Please note that all values here are machine-learned estimates of the indicated method's results, not actual calculations or measurements. Some random noise has been added.

The ML-predicted HSE06 data give the binding energy (cost of moving the two defects far apart, all species neutral) for an interstitial Cl atom paired with the Sb_Al substitutional defect at nearest-neighbour distance in α-Al2O3 as 5.99 eV.
What does ML-predicted HSE06 give for the pairing energy (isolated neutral defects minus neutral pair, positive if bound) of the Hf adatom and Zr occupying one Mo site on neighbouring sites in monolayer MoSe2? 1.5 eV.
Going by ML-predicted r2SCAN, the work of separation for Cu(111) on Sc-ended aluminium diboride-type ScB2(0001) with 0.43 ML of H between them (remark: not checked against measurements) should be 2.01 J/m2.
For the nearest-neighbour pair of N at an interstitial site and the Zn_i defect in HfZrO4 (Pc) (remark: all defects neutral), ML-predicted HSE06 gives the defect-defect binding energy as 4.2 eV.
If you need the segregation energy (negative when the best interface site is more stable than a site inside the semiconductor) for a single Ni interstitial at the buried interface of amorphous Y0.6B0.4O1.5-covered Si(001) (remark: an idealized interface; a learned potential made the glass), ML-predicted r2SCAN gives 0.1 eV.
ML-predicted HSE06 | the H_As substitutional defect paired with the B_Al substitutional defect at nearest-neighbour distance in AlAs | pairing energy (isolated neutral defects minus neutral pair, positive if bound) | 1.1 eV
The value we adopt for the ML-predicted r2SCAN segregation energy per dopant atom of Pd at an interstitial site at the interface of amorphous Sc2O3 on Si3Ge(001) (remark: an idealized interface; a learned potential made the glass) is -0.4 eV.
Q: What is the ML-predicted r2SCAN segregation energy (minimum dopant energy over interface sites minus its energy within the semiconductor) for an extra Ta atom between lattice sites at the boundary between Si(001) and a film of amorphous Y2O3 (remark: an idealized interface; a learned potential made the glass)? A: 0.2 eV.
Evaluating the segregation energy per atom (most stable interface position minus a position inside the semiconductor) for the Fe_i defect where amorphous B0.9Hf0.1O1.55 meets Si(001) (remark: an idealized interface; a learned potential made the glass) with ML-predicted r2SCAN gives -0.05 eV.
Checked the ML-predicted r2SCAN relaxed work of adhesion for the Sn(100)-on-MnP-type PtSi(111) interface carrying Si at 12.0 atoms per nm² (remark: not checked against measurements) and got 0.91 J/m2.
For a system consisting of a film of CuPd(110) on rhombohedral perovskite-type LaAlO3(10-14) with 9.9 atoms/nm² of S at the interface (remark: not checked against measurements), the ML-predicted r2SCAN separation energy per unit area (after relaxation, impurity kept on the side that minimizes the energy) is 0.6 J/m².
Modelling the Ag(111)/rock salt-type TaN(001) interface with H at a coverage of 0.94 ML (remark: not checked against measurements) with ML-predicted r2SCAN, one finds that the relaxed work of adhesion is 0.71 J/m².
